Formula; Space group; Theory; Work function [eV]
Pb4Ni3Sc4 (2-1-12); P-31m, trigonal; ML-r²SCAN; 3.9